# ML estimates for possibly hypothetical materials (not calculations)

ML-HSE06 gives Mg$_{2}$GaNbO$_{6}$ (R3) a predicted E$_{gap}$ of 5.19 eV.

ML-HSE06 predicts that C$_{18}$H$_{14}$BrNO$_{2}$Mo (P$\bar{1}$) has a predicted E$_{gap}$ of 3.09 eV.

ML-HSE06 gives ScBRu2O7 (Imma) a predicted E$_{gap}$ of 1.30 eV.

ML-HSE06 predicts that Ba$_{8}$Sr$_{7}$SnO$_{2}$(O$_{2}$)$_{15}$ (P1) has a predicted E$_{gap}$ of 4.24 eV.

ML-HSE06 predicts that Cs$_{2}$Fe$_{2}$HfO$_{3}$(PO$_{4}$)$_{2}$ (R32) has a predicted E$_{gap}$ of 4.19 eV.

ML-HSE06 predicts that PtAlNbO$_{6}$ (Pna2$_{1}$) has a predicted E$_{gap}$ of 3.05 eV.

ML-HSE06 predicts that Pb8Ti8O23 (Pmm2) has a predicted E$_{gap}$ of 1.28 eV.

ML-HSE06 gives Mn$_{3}$FeF$_{8}$ (P2$_{1}$/c) a predicted E$_{gap}$ of 3.67 eV.